Machine-learning estimates, not calculations

At the ML-predicted r2SCAN+rVV10 level, P63/mmc Ti2AlC(0001) on Pnma Ir2Si(010) shows a work of separation of 5.75 J/m². According to ML-predicted r2SCAN+rVV10, a C15 YPt₂(111)/hexagonal cadmium(0001) junction has a work of separation of 2.15 J/m². At the ML-predicted r2SCAN+rVV10 level, Pm-3m ScPt3(110) on Pm-3m SrTiO3(100) (remark: this method failed a lab check: work of separation) shows a work of separation of 1.96 J/m². At the ML-predicted r2SCAN+rVV10 level, P-3m1 Sc2C(0001) on Pnma NiSi(111) shows a work of separation of 3.52 J/m². According to ML-predicted r2SCAN+rVV10, a tetragonal hafnium dihydride (101)/hexagonal Ru₂B₃(101̄1) junction has a work of separation of 3.63 J/m². At the ML-predicted r2SCAN+rVV10 level, Ir(001) on KBr(001) (rock salt structure) (remark: this method failed a lab check: a work of adhesion's change between two substrates) shows a work of separation of 0.58 J/m². According to ML-predicted r2SCAN+rVV10, a hexagonal titanium diboride (101̄2)/cubic iron rhodium (100) junction has a work of separation of 5.81 J/m². At the ML-predicted r2SCAN+rVV10 level, a fcc copper(110)/tetragonal tribarium silicate (110) junction (remark: this method failed a lab check: work of separation) shows a work of separation of 1.15 J/m². According to ML-predicted r2SCAN+rVV10, Pm-3m NiAl(110) on Fm-3m Ca(100) has a work of separation of 1.87 J/m². At the ML-predicted r2SCAN+rVV10 level, Im-3m Fe(100) on Pnma ZrPtGe(101) shows a work of separation of 3.81 J/m². According to ML-predicted r2SCAN+rVV10, a hexagonal chromium aluminum carbide (0001)/rhombohedral RbErS₂(101̄4) junction (remark: this method failed a lab check: work of separation) has a work of separation of 1.49 J/m². According to ML-predicted r2SCAN+rVV10, P4/mbm Nb3Si2(110) on Pm-3n V3Sb(110) has a work of separation of 5.66 J/m². According to ML-predicted r2SCAN+rVV10, a hexagonal Ti₃Se₄(101̄0)/fcc silver(111) junction has a work of separation of 1.15 J/m². At the ML-predicted r2SCAN+rVV10 level, a monoclinic SrBi₂O₄(100)/orthorhombic palladium diselenide (001) junction shows a work of separation of 0.34 J/m². At the ML-predicted r2SCAN+rVV10 level, a bcc niobium(110)/hexagonal Hf₅Si₃(101̄0) junction shows a work of separation of 4.19 J/m². At the ML-predicted r2SCAN+rVV10 level, a cubic V₃Sb(111)/rhombohedral Pt₂Te₃(0001) junction shows a work of separation of 2.32 J/m².